## Ni$_8$ThSi$_7$F$_{48}$ in R$\bar{3}$, (0001) surface plane
ML-r²SCAN results
γ$_{surf}$: 0.66 J m⁻²

## CsRbThAg$_2$Te$_2$S$_2$ in P$\bar{1}$
ML-r2SCAN+rVV10 results
enthalpy of formation: -1.24 eV atom⁻¹